Surrogate-model predictions for materials that may not exist

When the (110) surface of Ga2TeS (C2/c) is calculated with ML-DFT-r2SCAN, the γ_surf is 0.24 J/m². When the (10-1) surface of CrV(PO4)2 (#1) (from the bulk band edges) is calculated with ML-DFT-HSE06, the IP is 7.01 eV. We ran ML-r2SCAN+rVV10 on a-(Ga2O3)0.6(HfO2)0.304(SnO2)0.096 (remark: a learned potential made the glass) and found that its Young's modulus (Y) is 124 GPa. We ran ML-r2SCAN+rVV10 on Ba2GeSe2S2 (#40) (temperature: 300 K) and found that its isotope-pure lattice thermal conductivity (LTC) is 1.20 W/(m K). We ran ML-DFT-r2SCAN on Zr2Ir6Si (#225) and found that its B0 is 285 GPa. When the (110) surface of ZrNbCN (#123) is calculated with ML-r2SCAN+rVV10, the γ_surf is 1.71 J/m². When WGe2 on ZnO(10-10) is calculated with ML-r2SCAN with HSE06 band edges (remark: this method failed a lab check), the Schottky barrier Φn is -0.05 eV. When Ag7Hf6F31 (#148) is calculated with ML-DFT-r2SCAN, the low-frequency dielectric constant is 12.4. We ran ML-r2SCAN on a learned potential's paths on Ta migration by the vacancy mechanism in Ta3Pt (Pm-3n) (path: the easiest) and found that its migration energy is 1.05 eV. When IrC2H6SeCl5 (#36) is calculated with ML-DFT-HSE06, the estimated band gap is 3.08 eV. We ran ML-r2SCAN+D3 on a-Ge31Sb22S47 (remark: a learned potential made the glass) and found that its formation energy per atom (ΔEf) is -0.13 eV atom⁻¹. We ran ML-DFT-r2SCAN on Li2CdO2 (#139) and found that its electronic part of the relative permittivity at the r²SCAN level is 3.96. When a cubic NaCl(110)/orthorhombic BaTiO3(100) heterostructure is calculated with ML-r2SCAN+rVV10 with HSE06 band edges, the valence-band offset (NaCl minus BaTiO3) is -0.09 eV. We ran ML-r2SCAN+rVV10 on amorphous Ni44Zn41Sc15 oxide (remark: a learned potential made the glass) and found that its density is 5.28 g/cm3. When a-Ga26In25S49 is calculated with ML-DFT-r2SCAN (remark: a learned potential made the glass), the low-frequency dielectric constant is 16.3. We ran ML-r2SCAN+rVV10 on C18H10F2N2O4 (#14) and found that its formation energy is -0.28 eV atom⁻¹. When Zr2Ir2SbAs (#6) is calculated with ML-DFT-r2SCAN, the isotope-pure κph at T = 300 K, averaged over directions (BTE, r2SCAN) is 12.6 W/(m K). When SrCaCdP2 (#36) is calculated with ML-r2SCAN+rVV10, the elastic shear modulus is 34.8 GPa. When Mg7BeZn24O32 (#2) is calculated with ML-r2SCANh, the estimated band gap is 2.89 eV. When TiMo2Se2S4 (#156) is calculated with ML-r2SCAN+rVV10, the estimated band gap is 0.00 eV. When Na3SiHg3Ru2O10 (C2/m) is calculated with ML-r2SCAN+rVV10, the estimated band gap is 0.13 eV. When P2/c NiWO4(120) on Cmc21 Zn2PN3(100), fit 2 is calculated with ML-r2SCAN+rVV10 (remark: this method failed a lab check), the work of separation (WoS) is 1.18 J/m². We ran ML-r2SCAN+rVV10 on Cs2K4V2AgAsSe11 (P-1) and found that its estimated band gap is 1.14 eV. We ran ML-DFT-r2SCAN on Hf3Th2Ti3Co8Sb8 (#2) and found that its mh* is 2.47 m0. We ran ML-DFT-r2SCAN on the (10-14) surface of Ag3InF6 (#167) (from the bulk band edges) and found that its IP is 6.78 eV. We ran an ML model of a learned potential on a-Si0.59Ta0.23La0.14Y0.04O1.549N0.317 and found that its density is 4.46 g/cm3. When NaGeRhSeS2 (#2) is calculated with ML-r2SCANh, the low-frequency dielectric constant is 11.9. When Zr48ZnCr24Cd7 (#175) is calculated with ML-DFT-r2SCAN, the formation energy is 0.03 eV atom⁻¹. We ran ML-r2SCAN+rVV10 on the (101) surface of ditungsten carbide (#140) and found that its γ_surf is 3.43 J/m². We ran an ML model of a dielectric-dependent hybrid + spin-orbit coupling on β-Al0.75Ga1.25O3/β-AlIn0.5Ga0.5O3 on β-Al0.75Ga1.25O3(−201) (remark: this method failed a lab check) and found that its valence-band offset (β-Al0.75Ga1.25O3 minus β-AlIn0.5Ga0.5O3) is -0.43 eV. When SrHf0.5Ge0.5O3/NaTaO3 on AgNbO3(001) is calculated with an ML model of a dielectric-dependent hybrid + spin-orbit coupling (remark: this method failed a lab check), the conduction-band offset (NaTaO3 minus SrHf0.5Ge0.5O3) is -2.57 eV. We ran ML-DFT-r2SCAN on a solid solution of beryllium in gold at a temperature of 400 K and found that its grain-boundary segregation free energy ΔG_seg is -0.52 eV.